Estimates from a network trained on simulations for real and hypothetical materials

formula, space group, functional, largest gap in the vibrational density of states (VDOS) [cm-1]
ZnC2, Pnnm, ML-r²SCAN, 852